1. W$_3$Ni/a-SiO$_2$ gate stack: ML-DFT-r2SCAN (remark: a learned potential made the glass) work per unit area to separate the interface without relaxation 1.46 J m-2
2. crystalline HfNb/a-Al$_2$O$_3$ gate stack, with 2 O/nm² at the interface: ML-DFT-r2SCAN (remark: a learned potential made the glass) work per unit area to separate the interface without relaxation 3.08 J m-2